A fitted model's guesses for real and hypothetical materials (not first-principles results):

Q: What does ML-r2SCAN+rVV10 give for Br6 Hg1 Pa1 Tl2 (#1)?
A: The c-axis electron effective mass is 10.3 m_e.